A fitted model's guesses for materials that may not exist (not calculations):

According to ML-r²SCAN with HSE06 band edges, v(Zr) in tetragonal O8SiZr3 (I-42m) (in the growth environment that most promotes this defect) (remark: further charges may be stable) has a formation energy with Fermi level in mid gap of 2.73 eV.
According to ML-r²SCAN with HSE06 band edges, N(O) in monoclinic LaO4V (P2_1/c) (in the growth environment that most promotes this defect) (remark: further charges may be stable) has a formation energy with Fermi level in mid gap of 2.45 eV.
According to ML-r²SCAN+rVV10 with HSE06 band edges, Pm(Ag) in monoclinic Ag2In2Se3Te (C2) (in the growth environment that most promotes this defect) (remark: further charges may be stable) has a formation energy with Fermi level in mid gap of 1.87 eV.
According to an ML model of the study of a defect (r²SCAN+rVV10, against HSE06's band edges, with one trapped carrier's self-interaction removed), Ga on Bi's site in Sr4Bi2O (I4mm) (remark: further charges may be stable) has a defect's formation energy in mid-gap, under the growth that favours it of 0.98 eV.
According to ML-r²SCAN+rVV10 with HSE06 band edges, v(Se) in tetragonal Cd3Hg2SeTe4 (I-4m2) (in the growth environment that most promotes this defect) (remark: further charges may be stable) has a formation energy with Fermi level in mid gap of 1.08 eV.
At the ML-r²SCAN+rVV10 with HSE06 band edges level, v(Cu) in triclinic CuRbTe3 (P-1) (in the growth environment that most promotes this defect) (remark: further charges may be stable) shows a formation energy with Fermi level in mid gap of 0.34 eV.
At the ML-r²SCAN with HSE06 band edges level, As(S) in monoclinic IrSSi (P2_1/c) (in the growth environment that most promotes this defect) (remark: further charges may be stable) shows a formation energy with Fermi level in mid gap of 0.92 eV.
According to ML-r²SCAN+rVV10 with HSE06 band edges, F(S) in triclinic S3Ta (P-1) (in the growth environment that most promotes this defect) (remark: further charges may be stable) has a formation energy with Fermi level in mid gap of 1.04 eV.